Estimated by a model fitted to DFT

ML-estimated r2SCAN gives Sr_Zn bound to a nearest-neighbour Zn vacancy [-2] in ZnO (space group P63mc) (wurtzite) a migration enthalpy of 1.44 eV.
ML-HSE06 gives a nearest-neighbor pair of a Ca_Al substitution and a carbon atom occupying an arsenic site in zinc-blende AlAs (space group F-43m) a binding energy (Fermi level at the conduction band's bottom) of -0.17 eV.
surrogate HSE06 predicts that Al on Ga's site next to B on Ga's site in crystalline InGaZnO4, with Ga and Zn ordered in rows has a binding energy, neutral complex from neutral partners of 0.03 eV.
ML-predicted HSE06 gives the Be-on-Sr substitution in the first coordination shell of Sc at a site normally held by Sr in tetragonal SrTiO3 (remark: shallow levels aren't counted) a +3/+2 ionization level above the VBM of 0.38 eV.
surrogate HSE06 predicts that the interstitial Li atom carrying total charge +1 in WS2 (space group P63/mmc) (bulk 2H) has a hopping barrier for long-range diffusion of 0.45 eV.
ML-predicted HSE06 gives a nearest-neighbor pair of silicon at an oxygen site and substitutional calcium on the zirconium sublattice in HfZrO4 (space group Pc) (an ordered alloy) (remark: shallow levels aren't counted) a E_C − ε(+2/0) of 2.4 eV.
estimated HSE06 gives a complex of Be substituting for Ga and Nb substituting for Ga in wurtzite GaN (remark: shallow levels aren't counted) a location of ε(+1/0) above the valence band edge of 2.56 eV.
ML-HSE06 predicts that Cl on O's site next to interstitial Cr in monoclinic ZrO2 (remark: shallow levels aren't counted) has a transition level above valence band (+1/0) of 4.49 eV.
ML-HSE06 predicts that a complex of barium at a zinc site and barium on the zinc site in zinc-blende ZnSe has a binding energy evaluated at the valence band's top of 0.1 eV.
estimated HSE06 predicts that a complex of a magnesium atom occupying a carbon site and zinc replacing a silicon atom in 4H-SiC has a binding energy for E_F pinned at mid-gap of 1.71 eV.
estimated HSE06 gives Mn at a site normally held by Al as a nearest neighbour of one F atom in place of a host O atom in θ-Al2O3 an equilibrium binding energy at the valence band's top of -1.1 eV.
estimated HSE06 predicts that the Re_Si substitutional defect directly beside a single S atom replacing O in α-quartz SiO2 (remark: shallow levels aren't counted) has a +3/+2 level, VBM-referenced of 0.62 eV.
ML-predicted HSE06 predicts that a single Be interstitial directly beside one Sn atom in place of a host Ga atom in β-Ga2O3 has a pair binding energy (Sn_Ga(+1) + Be_i(+2) → Sn_Ga–Be_i(+3)) of -0.77 eV.
ML-HSE06 gives the H_i-Ni_i pair in zinc-blende GaSb a binding energy (positive if they attract) (H_i(+1) + Ni_i(0) → H_i–Ni_i(+1)) of 0.24 eV.
ML-estimated HSE06 predicts that a Nb_B substitution next to rhenium in place of one boron atom in zinc-blende BAs has a binding energy of the +2 complex of 0.2 eV.
estimated HSE06 predicts that a complex of Al at a site normally held by Ge and substitutional B on the Si site at nearest-neighbour separation in zinc-blende SiGe (space group F-43m) (an ordered alloy) (remark: shallow levels aren't counted) has a 0/-2 thermodynamic level (from VBM) of 0.17 eV.
ML-estimated r2SCAN gives migration of interstitial F in Sc2O3 (space group Ia-3) (bixbyite, charge -1) an activation energy for migration of 1.7 eV.
ML-estimated HSE06 predicts that interstitial Co directly beside an extra Co atom between lattice sites in silicon has an energy lowering upon pairing, Co_i(+1) + Co_i(+1) → Co_i–Co_i(+2) of -0.26 eV.
surrogate HSE06 gives a nearest-neighbor pair of a missing hafnium atom and a tungsten atom occupying a hafnium site in HfO2 (space group Pca21) a binding energy (positive if they attract) (W_Hf(+1) + v_Hf(-4) → W_Hf–v_Hf(-3)) of 1.13 eV.
ML-estimated r2SCAN gives Ga_i, q = -1 in La2O3 (hexagonal) a diffusion barrier of 0.75 eV.
ML-estimated HSE06 gives Ca on Y's site next to interstitial C in cubic Y2O3 (remark: shallow levels aren't counted) a ε(-2/-3) referenced to the valence band edge of 4.27 eV.
estimated HSE06 gives a nearest-neighbor pair of a Ge vacancy and Bi at a Ge site in diamond-cubic Ge a binding energy for E_F pinned at the valence band's top of 1.16 eV.
estimated HSE06 predicts that Cl substituting for O with Na occupying one Mg site as its nearest neighbour in rock-salt MgO has a neutral binding energy of 6.91 eV.
ML-HSE06 gives a nearest-neighbor pair of phosphorus in place of one hafnium atom and aluminum substituting for silicon in hafnon, HfSiO4 a stabilization energy of the pair in Al_Si(-1) + P_Hf(-3) → Al_Si–P_Hf(-4) of -0.7 eV.
ML-r2SCAN predicts that the Zr interstitial in the +2 charge state in InP (space group F-43m) (zinc-blende) has an energy barrier for diffusion (excluding formation) of 1.49 eV.
ML-predicted HSE06 predicts that a complex of substitutional Sb on the Sn site and B at a site normally held by Sn at nearest-neighbour separation in rutile SnO2 (space group P42/mnm) (remark: shallow levels aren't counted) has a ε(+2/+1) − E_V of 0.19 eV.
surrogate HSE06 predicts that Mg at a Cd site next to Mo at a Cd site in sphalerite-type CdTe (remark: shallow levels aren't counted) has a transition level above valence band (+1/0) of 0.77 eV.
ML-predicted HSE06 predicts that a single C interstitial and Y on the Ca sublattice on neighbouring sites in alpha-CaF2 has a defect-pair binding energy for Y_Ca(+1) + C_i(+2) → Y_Ca–C_i(+3) of -0.68 eV.
ML-HSE06 predicts that interstitial Pt atoms in the +1 charge state in Cu2O (cuprite) has a migration barrier of 0.76 eV.
surrogate HSE06 predicts that sodium on the beryllium site paired with a W_Be substitution in wurtzite BeO has a complex binding energy, Na_Be(-1) + W_Be(-2) → Na_Be–W_Be(-3) of -0.71 eV.
ML-estimated HSE06 predicts that a K interstitial beside a missing N atom in beta-Si3N4 has a neutral-state association energy of 4.56 eV.
estimated r2SCAN predicts that Pt_int carrying total charge +1 in bulk 2H-WSe2 has a diffusion barrier of 1.03 eV.